The following values are all machine-learning estimates of the named functional's results, rather than calculations or measurements. Some random noise has been added.

Note that the ML-hybrid DFT (HSE06) interstitial-to-cluster binding energy for diamond cubic silicon (No. 227) containing Cl at an interstitial site attached to a vacancy decorated with two Ge on adjacent substitutional sites (remark: all defects neutral) is 3.7 eV.
The relaxed work of adhesion that ML-DFT (r2SCAN) assigns to Cu (001) on MoSi₂ (001) with B at 0.75 monolayer coverage trapped beneath the film (remark: not checked against measurements) is 2.5 J/m².
Modelling interstitial Al next to interstitial Cu in h-BN (P63/mmc) with ML-hybrid DFT (HSE06), one finds that the binding energy of the complex for neutral defects (energy cost of separating the pair) is about 2.3 eV.
Turning to the Pdᵢ-C_Si complex in zinc-blende SiGe (No. 216, an ordered alloy), the ML-hybrid DFT (HSE06) pair binding energy (neutral defects, positive means attraction) amounts to 0.0 eV.
The ML-r2SCAN+rVV10 result for the work of separation (relaxed separated slabs minus the joined interface, per unit area, with the impurity on its preferred side) of NiGe (210) coated with Fe (110), with O at a coverage of 1/4 ML at the boundary (remark: this method has passed no lab check, and failed one on pairs that react) is 2.04 J/m².
Within the ML-r2SCAN+rVV10 approximation, the work of separation (relaxed separated slabs minus the joined interface, per unit area, with the impurity on its preferred side) for the Nb (110)-on-LiTaO₃ (101̄0) interface carrying 9.9 atoms/nm² of S (remark: this method failed a lab check: a work of adhesion's change between two substrates) takes the value about 0.5 J/m².
For Na$_{i}$-Fe$_{i}$ in cubic Y$_2$O$_3$, ML-hybrid DFT (HSE06) gives the binding energy of the complex for neutral pair from neutral constituents (positive = bound) as 0.5 eV.
For the Ta–Cu complex (Ta_i–Cu_i) in tetragonal germanium dioxide, the pair binding energy (neutral defects, energy cost of separating the pair) expected from ML-hybrid DFT (HSE06) is 0.3 eV.
The short answer is that the ML-r2SCAN+rVV10 relaxed work of adhesion for Fe (110) on MoB (112) with 10.4 atoms of Cl per square nanometre trapped beneath the film (remark: this method has passed no lab check, and failed one on pairs that react) is 0.4 J/m².
Note on the (Ta$_{\mathrm{i}}$ + Ba$_{\mathrm{Ga}}$) complex in GaN: binding energy (neutral defects, positive = bound) with ML-hybrid DFT (HSE06) is 3.9 eV.
Question: For an interface between amorphous Nb₀.₉Ti₀.₁O₂.₄₅ and SiGe (001) containing a single Te atom replacing Si (remark: an idealized interface; a learned potential made the glass), what is the energy of segregation (dopant at the optimal interface site minus dopant in the semiconductor) in ML-DFT (r2SCAN)? Answer: about -2.04 eV.
We report the ML-hybrid DFT (HSE06) binding energy (positive if they attract) (between neutral defects) for a Ge atom occupying a Zn lattice site next to interstitial Pd in wurtzite zinc monoxide as 0.8 eV.
For Zn in an interstitial position neighboring Fe replacing Ge in rutile GeO$_2$, the binding energy (positive if they attract) (between neutral defects) expected from ML-hybrid DFT (HSE06) is about 3.6 eV.
According to ML-hybrid DFT (HSE06), the pair binding energy (neutral pair from neutral constituents, positive if bound) for the complex formed by Ag incorporated on the Si sublattice and B incorporated on the Ge sublattice in zinc blende Si0.5Ge0.5 (modeled as an ordered alloy) equals 0.38 eV.
